Surrogate-model predictions

LaSF(001) (P4/nmm)/HfSiO4(110) (I4_1/amd) interface
functional: ML-estimated r2SCAN+rVV10
work per unit area to separate the interface into two free surfaces: 0.6 J/m^2